Estimates, from a fitted model

Table 1. Selected properties of EuSbAgO3. ML-estimated band gap energy: 2.67 electron-volts
Table 1. Selected properties of GdV3NbHg3O13. ML-estimated ε_0: 23.7